Surrogate-model predictions

film of Cmcm ZrSi(010) on Pm-3m ScPt(110) by ML-predicted r²SCAN+rVV10 -> interfacial work of separation 2.54 J/m²
film of P6₃/mmc Ta₂GaC(0001) on 4H SiC(0001)B by ML-predicted r²SCAN+rVV10 (remark: this method failed a lab check: work of separation) -> interfacial work of separation 5.57 J/m²
film of Fm-3m Co₂MnSi(211) on Pnma GeS(100) by ML-predicted r²SCAN+rVV10 (remark: this method failed a lab check: work of separation) -> interfacial work of separation 1.46 J/m²
film of Pm-3m YMg(100) on P-3m1 HfS₂(0001) by ML-predicted r²SCAN+rVV10 (remark: this method failed a lab check: work of separation) -> interfacial work of separation 2.13 J/m²
film of Immm Nb₃B₄(101) on P2₁/m V₂O₅(001) by ML-predicted r²SCAN+rVV10 (remark: this method failed a lab check: work of separation) -> interfacial work of separation 3.03 J/m²
film of Im-3m Ta(110) on R-3c Ni₃C(01-12) by ML-predicted r²SCAN+rVV10 -> interfacial work of separation 4.92 J/m²
Pnma SnSe(100) on Pnma BaCl2(001) by ML-predicted r²SCAN+rVV10 -> interfacial work of separation 0.33 J/m²
Im-3m Na(110) on Pnma LaScO3(100) by ML-predicted r²SCAN+rVV10 (remark: this method failed a lab check: work of separation) -> interfacial work of separation 0.68 J/m²
film of P6/mmm NdGa₂(10-12) on Cmcm SnSe(010) by ML-predicted r²SCAN+rVV10 (remark: this method failed a lab check: work of separation) -> interfacial work of separation 1.35 J/m²
film of R-3m LiRhO₂(10-14) on P6₃/mmc CaIn₂P₂(0001) by ML-predicted r²SCAN+rVV10 -> interfacial work of separation 1.76 J/m²
film of Pm-3m TmIn₃(110) on Imma BaAg₂(112) by ML-predicted r²SCAN+rVV10 -> interfacial work of separation 1.67 J/m²
Pm-3m RbMnF3(100) on P63/mmc AgAlO2(10-10) by ML-predicted r²SCAN+rVV10 -> interfacial work of separation 0.72 J/m²